Surrogate-model predictions

The +1 state of interstitially diffusing Mn in polar orthorhombic HfO2 was studied in ML-estimated HSE06, where its migration barrier equals 2.33 eV.